Surrogate-model predictions.

At the ML-r2SCAN+rVV10 level, NbN (100) [Fm3̄m] on top of LuNbO₄ (110) [C2/c] (remark: this method failed a lab check) shows an interface separation energy of 1.25 J m⁻².

At the ML-r2SCAN+rVV10 level, In (101) [I4/mmm] on top of GdNbO₄ (221̄) [C2/c] (remark: this method failed a lab check) shows an interface separation energy of 0.56 J m⁻².